F on N's site in Hf2(CN2)N2 in P-3m1 was studied in an ML model of the study of a defect (r2SCAN, against HSE06's band edges) (remark: further charges may be stable), where its ΔEf of the defect at midgap under optimal growth conditions for its formation equals 1.55 eV. N on H's site in CsCdH3 in P63/mmc (in the growth that favours it most) was studied in ML-r2SCAN+rVV10 with HSE06 band edges (remark: further charges may be stable), where its defect formation energy at mid-gap equals 2.35 eV. O vacancy in Sr2PrNbO6 in P21/c (in the growth that favours it most) was studied in ML-r2SCAN with HSE06 band edges (remark: further charges may be stable), where its defect formation energy at mid-gap equals -1.34 eV. A Be vacancy (V(Be)) in MgBeS2 in Pna21, orthorhombic (in the growth that favours it most) was studied in ML-r2SCAN with HSE06 band edges (remark: further charges may be stable), where its defect formation energy at mid-gap equals 1.08 eV. Interstitial H in AgMg2InSe4 in Cm was studied in an ML model of the study of a defect (r2SCAN+rVV10, against HSE06's band edges) (remark: further charges may be stable), where its ΔEf of the defect at midgap under optimal growth conditions for its formation equals 1.20 eV. Al on Zn's site in ZnSe in P63mc was studied in an ML model of the study of a defect (r2SCAN, against HSE06's band edges) (remark: further charges may be stable), where its ΔEf of the defect at midgap under optimal growth conditions for its formation equals -0.27 eV. Within ML-r2SCAN with HSE06 band edges, a Mn-for-Rh substitution (Mn(Rh)) in CuRhSe2 in P21/m, monoclinic (in the growth that favours it most) (remark: further charges may be stable) is found to have a defect formation energy at mid-gap of 0.31 eV. An Ir-for-As substitution (Ir(As)) in LiAsF6 (lithium hexafluoroarsenate) in R-3, rhombohedral (in the growth that favours it most) was studied in ML-r2SCAN with HSE06 band edges (remark: further charges may be stable), where its defect formation energy at mid-gap equals 0.52 eV.